Surrogate-model predictions

## cubic TaN (100)/orthorhombic Ru₂Si (001)
ML-estimated r2SCAN+rVV10 results
work of separation: 3.46 J/m²

## SrF₂ (110) (fluorite type)–Nb (110) interface
ML-estimated r2SCAN+rVV10 results
remark: this method failed a lab check: a work of adhesion's change between two substrates
work of separation: 0.67 J/m²

## cubic TbHg (110)/tetragonal GeO₂ (110)
ML-estimated r2SCAN+rVV10 results
remark: this method failed a lab check: work of separation
work of separation: 2.54 J/m²

## HfSi₂ (101) (C49 type)–Ni (111) interface
ML-estimated r2SCAN+rVV10 results
remark: this method has passed no lab check, and failed one on pairs that react
work of separation: 4.06 J/m²

## Pm-3m SrTl(111) on P63/mmc Pt2Si3(0001)
ML-estimated r2SCAN+rVV10 results
work of separation: 1.75 J/m²

## cubic perovskite KMgH₃ (110)/tetragonal CuGaSe₂ (110)
ML-estimated r2SCAN+rVV10 results
work of separation: 1.06 J/m²

## cubic RuSi (100)/rhombohedral AgInO₂ (01-12)
ML-estimated r2SCAN+rVV10 results
work of separation: 1.93 J/m²

## Im-3m W(110) on Pm-3m MgAu(111)
ML-estimated r2SCAN+rVV10 results
work of separation: 3.09 J/m²

## ε-Ni₃N (0001)/cubic GaAs (111)A
ML-estimated r2SCAN+rVV10 results
remark: this method failed a lab check: work of separation
work of separation: 2.47 J/m²

## bcc Cr (111)/B1 MgO (100)
ML-estimated r2SCAN+rVV10 results
remark: this method failed a lab check: work of separation
work of separation: 1.36 J/m²

## cubic CoSi (100)/rhombohedral Ti₈C₅ (01-12)
ML-estimated r2SCAN+rVV10 results
work of separation: 3.92 J/m²

## D019 Ti₃Al (0001)/cubic LaNi₂ (111)
ML-estimated r2SCAN+rVV10 results
work of separation: 2.76 J/m²

## tetragonal MnAl (001)/cubic V₃Si (111)
ML-estimated r2SCAN+rVV10 results
work of separation: 4.35 J/m²

## orthorhombic NiGe (001)/TiSi₂ (001) (Cmcm)
ML-estimated r2SCAN+rVV10 results
work of separation: 2.2 J/m²

## P6/mmm YGa2(0001) on Fm-3m ScS(100)
ML-estimated r2SCAN+rVV10 results
work of separation: 1.43 J/m²

## hexagonal MoSe₂ (0001)/cubic VFeSb (110)
ML-estimated r2SCAN+rVV10 results
work of separation: 0.75 J/m²